Within ML-r2SCAN+rVV10, R3m MoS2(0001) on Ia-3 Sc2O3(100) (remark: this method failed a lab check) is found to have a work of separation of 0.5 J/m².